Neither calculated nor measured, every value below is a machine-learned model's estimate of what the named method would find. Some random noise has been added.

Estimated r²SCAN segregation energy (dopant energy at the best interface site minus that inside the semiconductor) for one O atom in an interstitial position placed at the amorphous TiZrO4-on-Ge(001) interface (remark: an idealized interface; a learned potential made the glass): about -0.7 eV.
As for one F atom in an interstitial position at the interface between YIn (relaxed from COD 1539397) and Si(111) (remark: an idealized interface), the interfacial segregation energy (energy at the preferred interface site, taking the semiconductor interior as zero) with estimated r²SCAN comes out at -3.56 eV.
This section concerns the W_{Ge}–Co_{Si} center in zinc-blende Si₀.₅Ge₀.₅ (ordered alloy), whose pairing energy (neutral defects, > 0 is attractive) in estimated HSE06 is 1.3 eV.
The short answer is that the estimated HSE06 binding energy E_b (neutral defects, isolated defects minus complex) for the manganese-vacancy pair (Mn_{i}–V_{S}) in 2H-WS2 is about 1.3 eV.
Property: relaxed work of separation (cost per unit area of detaching the film, with the impurity on the more favourable face); system: the Pd(001)/CdF2(111) junction incorporating 8.0 atoms/nm² of H (remark: this method failed a lab check: a work of adhesion's change between two substrates); estimated r2SCAN+rVV10 value: 0.78 J m⁻².
Evaluating the binding energy (energy cost of separating the pair) for neutral pair from neutral constituents for F on Ge's site next to Mg on Ge's site in diamond-cubic Ge (Fd-3m) with estimated HSE06 gives 2.95 eV.
Our estimated HSE06 estimate of the association energy for neutral defects (positive means attraction) for a Na–Mo defect pair (Na<sub>i</sub>–Mo<sub>i</sub>) in diamond cubic Si is 0.89 eV.
Here the binding energy Eb (energy released on pairing) for neutral pair from neutral constituents for the Zn_Si–La_Ge complex in zinc-blende SiGe (ordered alloy structure) is given by estimated HSE06 as 1.4 eV.
In the estimated HSE06 description of a Ni–Al defect pair (Ni<sub>Ge</sub>–Al<sub>Ge</sub>) in α-Ge, the E<sub>b</sub> (neutral defects, energy cost of separating the pair) is 0.07 eV.
Estimated HSE06 | the Cr_i–Na_i center in rutile germanium dioxide (P4_2/mnm, no. 136) | binding energy (positive if they attract) (between neutral defects) | 0.7 eV
Using estimated HSE06, we find that the binding energy (positive if they attract) (between neutral defects) for the (Ag<sub>In</sub>–Cl<sub>P</sub>) defect complex in ZB indium phosphide is 2.1 eV.
The value we adopt for the estimated r2SCAN+rVV10 work of adhesion (energy per area to part the interface into relaxed surfaces, leaving the impurity where the energy is lower) of the Au(001)/Ta2B(101) interface with Al at 3.1 atoms per nm² (remark: this method has passed no lab check, and failed one on pairs that react) is 3.6 J m⁻².
Within the estimated r2SCAN+rVV10 approximation, the relaxed film-substrate work of separation for an interface holding 6.1 N atoms per square nanometre between Pb(001) and TaSi2(11-21) (remark: this method has passed no lab check, and failed one on pairs that react) takes the value 0.7 J m⁻².
Method: estimated HSE06; property: interstitial trapping energy (energy before capture minus energy after, neutral charge states throughout); structure: a monovacancy with one C substituted in its first shell in silicon with a single Co interstitial attached; value: 3.9 eV.
The value we adopt for the estimated HSE06 interstitial-to-cluster binding energy of the S interstitial added to the dopant-decorated vacancy BV in diamond cubic silicon (remark: all defects neutral) is about 5.6 eV.
The estimated HSE06 result for the interstitial binding energy (relative to the existing neutral cluster and a distant neutral interstitial, positive if bound) of a vacancy whose nearest neighbours include four Mg in diamond-cubic Ge (Fd-3m) with interstitial Na attached is 1.0 eV.
